Properties predicted by machine learning for materials that may not exist:

When Fe5Si3O12(100) in Cc (from the bulk band edges) is calculated with ML-r2SCAN+U, the IP is 5.72 eV.
When a-Zr12.1Zn10.3Te8.8Ti5.5O63.2 is calculated with ML-r2SCAN+rVV10 (remark: a learned potential made the glass), the Young's modulus of elasticity is 88 GPa.
When the Ba_Sb + Sb_Ba antisite pair in barium antimonide Ba2Sb13 in P-1 (charge: 0) is calculated with ML-r²SCAN, the antisite pair formation energy (nearby sites) is 1.12 eV.
When Au on N's site in Ge3N4 in P31c is calculated with ML-HSE (remark: further charges may be stable), the trap level Et − Ev (+1/0) is 1.45 eV.
We ran ML-r2SCAN+rVV10 on Fr2ScBr5 in P4/mmm and found that its hole effective mass mp* is 1.67 m_0.
When vacancy-mediated chlorine self-diffusion in YSeCl in P4/nmm (path: the easiest) is calculated with ML-r2SCAN+rVV10 on a learned potential's paths, the activation barrier for hopping is 0.87 eV.
We ran ML-r²SCAN on a MoCu electrode on amorphous SiO2 (remark: a learned potential made the glass) and found that its W_sep (unrelaxed) is 0.73 J/m2.
When a-Al26.7Ca10.9Si6.1O42.2N14.1 is calculated with ML-r²SCAN (remark: a learned potential made the glass), the εs is 9.8.